ML-r2SCAN+rVV10 gives the (11-20) SnCdTeS surface (space group P3m1) an ionization energy of 5.13 eV.
ML-r2SCAN+rVV10 gives the Cu(001)/La2SiO5(100) interface (remark: this method failed a lab check) a work of separation of 1.01 J m⁻².
ML-r2SCAN with HSE06 band edges predicts that TaRu on In2AsP(001) (remark: this method failed a lab check) has an n-SBH of -0.02 eV.
ML-r2SCAN predicts that manganese tellurite (space group P21/c) has a mh* of 10.8 m_0.
ML-r2SCAN predicts that a neutral W vacancy in NbW5Ga4 (space group P4/mmm) (W-rich) has a formation energy E_f of 0.58 eV.
ML-r2SCAN+rVV10 gives DyY2In3Po3Se6 (space group R-3m) (remark: 4f levels left out) an estimated band gap of 0.85 eV.
ML-r2SCAN+rVV10 gives As and Sb on each other's sites in Ca5Sb5As2 (space group C2/m) (charge: 0) a defect formation energy E_form of a closely spaced antisite pair of -0.04 eV.
ML-r2SCAN gives Sc3CAs (space group Cmcm) an enthalpy of formation of -1.01 eV atom⁻¹.
ML-r2SCAN+rVV10 gives single-layer GaTe in contact with ZrC(100) a Wad (unrelaxed) of 0.44 J m⁻².
ML-r2SCAN+U predicts that BaCr4O7 (space group P63/m) has an enthalpy of formation of -2.51 eV atom⁻¹.
ML-r2SCAN+rVV10 with HSE06 band edges predicts that a Li3P(0001)/GaAs(100) heterostructure has a band offset VBM(film) − VBM(substrate) of -0.50 eV.
ML-r2SCAN predicts that Ba2GdO3Br (space group P4/nmm) has an estimated band gap of 3.61 eV.
ML-r2SCAN+rVV10 predicts that Rb5Nb2Se4Br9 (space group Immm) has a mh* of 2.03 m_0.
ML-r2SCAN gives SrPdPt2O5 (space group P-3) an estimated band gap of 0.43 eV.
ML-r2SCAN gives lanthanum sesquitelluride (space group R-3c) a high-frequency dielectric constant ε∞ of 7.23.
ML-r2SCAN+rVV10 predicts that amorphous Si62H38 at 1.885 g/cm³ (remark: a learned potential made the glass) has a modulus of elasticity in tension of 58 GPa.
ML-r2SCAN predicts that Ag3SnF7 (space group Cm) has an enthalpy of formation of -1.87 eV atom⁻¹.
ML-r2SCAN+rVV10 predicts that amorphous Ge–Se–S (47 at.% Ge, 32 at.% Se and 21 at.% S) (remark: a learned potential made the glass) has a formation energy per atom (E_form) of -0.15 eV atom⁻¹.
ML-r2SCAN+U gives Ca2WPdO6 (space group C2/m) a mh* of 3.05 m_0.
an ML model of a dielectric-dependent hybrid + spin-orbit coupling gives the interface of β-AlIn0.25Ga0.75O3 with β-Ga2O3 (substrate: β-Al2O3(−201)) (remark: this method failed a lab check) a band offset VBM(first layer) − VBM(second layer) of 0.00 eV.
ML-r2SCAN gives ordered Mg0.2Zn0.8Te (space group P3m1) a high-frequency dielectric constant ε∞ of 6.96.
ML-r2SCAN+rVV10 predicts that amorphous TaBSiOx (Ta:B:Si = 71:22:7) (remark: a learned potential made the glass) has a mass density of 6.20 g/cc.
ML-r2SCAN+U predicts that NiTiF6 (space group R-3) has an electron effective mass m* of 28 m_0.
ML-r2SCAN predicts that the (11-1) Au2As2O7 surface (space group C2/m) (from the bulk band edges) has an ionization energy of 7.02 eV.
ML-r2SCAN predicts that the (0001) surface of Ti2Cu9Au (space group P-6m2) has an E_surf of 1.58 J m⁻².
ML-r2SCAN+rVV10 predicts that bilayer NaRh2O2Se6 (remark: this method failed a lab check) has a work of separation of 0.389 J m⁻².
ML-r2SCAN gives Dy5Pd2In4 (space group Pbam) a shear modulus of elasticity of 37.3 GPa.
ML-r2SCAN+rVV10 with HSE06 band edges gives an Ag2O3(010)/MnS(100) heterostructure a band offset VBM(film) − VBM(substrate) of -0.72 eV.
ML-HSE06 + spin-orbit coupling predicts that the interface of Hg0.3125Cd0.6875Se0.375Te0.625 with Zn0.5Mg0.5Te (substrate: CdTe(110)) (remark: this method failed a lab check) has a band offset VBM(first layer) − VBM(second layer) of 0.26 eV.
an ML model of the study of adsorption in HSE06 (starting from r2SCAN's structures) gives the (010) Hf2V2WO12 surface (space group Pbcn) a HSE06 adsorption energy of OH of 1.83 eV.
ML-r2SCAN+rVV10 predicts that amorphous tantalum tellurium titanium oxide (Te/(Ta+Te+Ti) = 0.14, Ti/(Ta+Te+Ti) = 0.03) (remark: a learned potential made the glass) has a formation energy per atom (E_form) of -2.79 eV atom⁻¹.
ML-r2SCAN+rVV10 gives the (110) Cs3AsSe3 surface (space group C2/c) an ionization energy of 3.88 eV.